# Values estimated by a neural network (not simulated directly)

formula; space group; system; method; remark; result
amorphous In56Zn22Sn18Ga4 oxide; -; -; ML-r2SCAN+rVV10; a learned potential made the glass; density 6.6 g/cm³
Bi; R-3m; dilute Cu solute; ML-r2SCAN+rVV10; -; heat of solution from its element 1.6 eV
CdCuF5; C2/m; -; ML-DFT (r2SCAN); -; formation energy -1.9 eV/atom
Zr2Rh contact to CdSe(0001); -; -; ML-r2SCAN with HSE06 band edges; this method failed a lab check; electron barrier -0.6 eV
La2Y4SiNiSn9; C2/m; -; ML-DFT (r2SCAN); -; formation energy -0.7 eV/atom
amorphous Hf56Ge32Si12 oxide; -; -; ML-r2SCAN+rVV10; a learned potential made the glass; density 6.8 g/cm³
YHf2Al2Mo; Pm; -; ML-DFT (r2SCAN); -; plasma frequency 2.7 eV
Rb5CuO2S(100) surface; P4/mmm; -; ML-r2SCAN+rVV10; -; ionization energy 1.9 eV
ML SnO/Ti3C2Cl2 interface; -; -; ML-r2SCAN+rVV10; -; unrelaxed work of separation 0.2 J/m²
C25H32N2O7; P1; -; ML-r2SCAN+rVV10; -; mean electron effective mass 12 m_e
crystalline NbWC2 gate on amorphous HfO2; -; -; ML-DFT (r2SCAN); a learned potential made the glass; unrelaxed work of separation 1.6 J/m²
Ra2Cr3Sb2O2; I4/mmm; neutral V(Ra) defect, Ra-rich conditions; ML-DFT (r2SCAN); -; formation energy 4.0 eV
In0.625Al0.0625Ga0.3125P/In0.1875Al0.8125As0.5625Sb0.4375, (110) orientation, at the in-plane lattice constant of In0.5625Ga0.4375As; -; -; ML-HSE06+SOC; this method failed a lab check; electron barrier from the first layer into the second 0.6 eV
LaTh2Mo3O12(101) surface; I-42d; from the bulk band edges; ML-r2SCAN+U; -; ionization energy 4.8 eV
LiRu7N; Imm2; (110) surface; ML-RPBE; -; adsorption energy of N by RPBE -1.0 eV
CdBe3Te4; P-43m; Cd and Be on each other's sites, charge: 0; ML-r2SCAN+rVV10; -; energy to exchange two nearby atoms -0.1 eV